Surrogate-model predictions for known or invented materials (not simulated directly):

When the InP–In0.375Al0.625As0.6875Sb0.3125 heterointerface, pseudomorphic on GaAs(001) is calculated with ML-HSE06 with spin–orbit coupling (remark: this method failed a lab check), the Ev(InP) - Ev(In0.375Al0.625As0.6875Sb0.3125) is -0.67 eV.

When Al0.9375Ga0.0625As0.625Sb0.375/GaAs0.6875Sb0.3125 on In0.25Ga0.75As(001) is calculated with ML-HSE06 with spin–orbit coupling (remark: this method failed a lab check), the Ev(Al0.9375Ga0.0625As0.625Sb0.375) - Ev(GaAs0.6875Sb0.3125) is -0.35 eV.

When Zn0.625Mg0.375S0.875Se0.125/AlAs0.875P0.125 on GaAs(001) is calculated with ML-HSE06 with spin–orbit coupling (remark: this method failed a lab check), the Ev(Zn0.625Mg0.375S0.875Se0.125) - Ev(AlAs0.875P0.125) is -1.23 eV.

We ran ML-HSE06 with spin–orbit coupling on the Al0.5Ga0.5Sb–In0.875Al0.125As0.75Sb0.25 heterointerface, pseudomorphic on GaSb(001) (remark: this method failed a lab check) and found that its Ev(Al0.5Ga0.5Sb) - Ev(In0.875Al0.125As0.75Sb0.25) is 0.20 eV.

When the Al0.25Ga0.75As0.5Sb0.5–Al0.6875Ga0.3125As0.8125Sb0.1875 heterointerface, pseudomorphic on GaAs(001) is calculated with ML-HSE06 with spin–orbit coupling (remark: this method failed a lab check), the Ev(Al0.25Ga0.75As0.5Sb0.5) - Ev(Al0.6875Ga0.3125As0.8125Sb0.1875) is 0.58 eV.

We ran ML-HSE06 with spin–orbit coupling on the In0.3125Ga0.6875Sb–InAs heterointerface, pseudomorphic on InP(001) (remark: this method failed a lab check) and found that its Ev(In0.3125Ga0.6875Sb) - Ev(InAs) is 0.84 eV.

When the In0.1875Al0.8125P0.8125Sb0.1875–In0.4375Al0.3125Ga0.25P heterointerface, pseudomorphic on GaAs(110) is calculated with ML-HSE06 with spin–orbit coupling (remark: this method failed a lab check), the Ev(In0.1875Al0.8125P0.8125Sb0.1875) - Ev(In0.4375Al0.3125Ga0.25P) is 0.27 eV.

When In0.3125Ga0.6875As0.5625Sb0.4375/In0.6875Al0.3125As0.75Sb0.25 on GaSb(001) is calculated with ML-HSE06 with spin–orbit coupling (remark: this method failed a lab check), the Ev(In0.3125Ga0.6875As0.5625Sb0.4375) - Ev(In0.6875Al0.3125As0.75Sb0.25) is 0.30 eV.

When Al0.25Ga0.75N/In0.1875Al0.8125N on GaN(0001) is calculated with ML-HSE06 with spin–orbit coupling (remark: this method failed a lab check), the Ev(Al0.25Ga0.75N) - Ev(In0.1875Al0.8125N) is 0.11 eV.

We ran ML-HSE06 with spin–orbit coupling on In0.0625Al0.9375As0.3125Sb0.6875/Al0.25Ga0.75Sb on InAs(110) (remark: this method failed a lab check) and found that its Ev(In0.0625Al0.9375As0.3125Sb0.6875) - Ev(Al0.25Ga0.75Sb) is -0.48 eV.

When the MgS–GaAs0.5P0.5 heterointerface, pseudomorphic on GaAs(110) is calculated with ML-HSE06 with spin–orbit coupling (remark: this method failed a lab check), the Ev(MgS) - Ev(GaAs0.5P0.5) is -2.35 eV.

When the Al0.0625Ga0.9375Sb–In0.125Al0.875Sb heterointerface, pseudomorphic on InAs(001) is calculated with ML-HSE06 with spin–orbit coupling (remark: this method failed a lab check), the Ev(Al0.0625Ga0.9375Sb) - Ev(In0.125Al0.875Sb) is 0.31 eV.

We ran ML-HSE06 with spin–orbit coupling on the Ga0.8125Al0.1875Sb0.1875P0.8125–In0.1875Al0.125Ga0.6875As heterointerface, pseudomorphic on InP(110) (remark: this method failed a lab check) and found that its Ev(Ga0.8125Al0.1875Sb0.1875P0.8125) - Ev(In0.1875Al0.125Ga0.6875As) is -0.01 eV.

We ran ML-HSE06 with spin–orbit coupling on Al0.4375Ga0.5625As/In0.5Al0.5P on GaAs(001) (remark: this method failed a lab check) and found that its Ev(Al0.4375Ga0.5625As) - Ev(In0.5Al0.5P) is 0.53 eV.

When InAs0.5Sb0.5/Al0.625Ga0.375Sb on InAs(001) is calculated with ML-HSE06 with spin–orbit coupling (remark: this method failed a lab check), the Ev(InAs0.5Sb0.5) - Ev(Al0.625Ga0.375Sb) is 0.14 eV.

When the In0.25Al0.75N–Mg0.25Cd0.0625Zn0.6875O heterointerface, pseudomorphic on Al0.5625Ga0.4375N(10−10) is calculated with ML-HSE06 with spin–orbit coupling (remark: this method failed a lab check), the Ev(In0.25Al0.75N) - Ev(Mg0.25Cd0.0625Zn0.6875O) is -0.11 eV.

When GaP0.9375Sb0.0625/Al0.125Ga0.875P on GaP(110) is calculated with ML-HSE06 with spin–orbit coupling (remark: this method failed a lab check), the Ev(GaP0.9375Sb0.0625) - Ev(Al0.125Ga0.875P) is 0.34 eV.

When InAs0.375P0.5625Sb0.0625/AlAs0.3125Sb0.6875 on InAs(001) is calculated with ML-HSE06 with spin–orbit coupling (remark: this method failed a lab check), the Ev(InAs0.375P0.5625Sb0.0625) - Ev(AlAs0.3125Sb0.6875) is -0.16 eV.

We ran ML-HSE06 with spin–orbit coupling on the AlP0.75Sb0.25–Al0.9375Ga0.0625P heterointerface, pseudomorphic on Si(110) (remark: this method failed a lab check) and found that its Ev(AlP0.75Sb0.25) - Ev(Al0.9375Ga0.0625P) is 0.91 eV.

We ran ML-HSE06 with spin–orbit coupling on the In0.0625Al0.9375Sb–In0.75Al0.25As0.8125Sb0.1875 heterointerface, pseudomorphic on InAs(001) (remark: this method failed a lab check) and found that its Ev(In0.0625Al0.9375Sb) - Ev(In0.75Al0.25As0.8125Sb0.1875) is 0.22 eV.

When the InAs0.1875P0.8125–In0.5Al0.5As heterointerface, pseudomorphic on InP(110) is calculated with ML-HSE06 with spin–orbit coupling (remark: this method failed a lab check), the Ev(InAs0.1875P0.8125) - Ev(In0.5Al0.5As) is -0.05 eV.

We ran ML-HSE06 with spin–orbit coupling on the In0.5Ga0.5As–In0.375Al0.625P heterointerface, pseudomorphic on GaAs(001) (remark: this method failed a lab check) and found that its Ev(In0.5Ga0.5As) - Ev(In0.375Al0.625P) is 0.97 eV.

When the In0.3125Ga0.6875As–In0.25Ga0.75As0.75P0.25 heterointerface, pseudomorphic on GaAs(001) is calculated with ML-HSE06 with spin–orbit coupling (remark: this method failed a lab check), the Ev(In0.3125Ga0.6875As) - Ev(In0.25Ga0.75As0.75P0.25) is 0.17 eV.

We ran ML-HSE06 with spin–orbit coupling on Al0.9375Ga0.0625As0.125Sb0.875/AlAs on GaAs(001) (remark: this method failed a lab check) and found that its Ev(Al0.9375Ga0.0625As0.125Sb0.875) - Ev(AlAs) is 1.25 eV.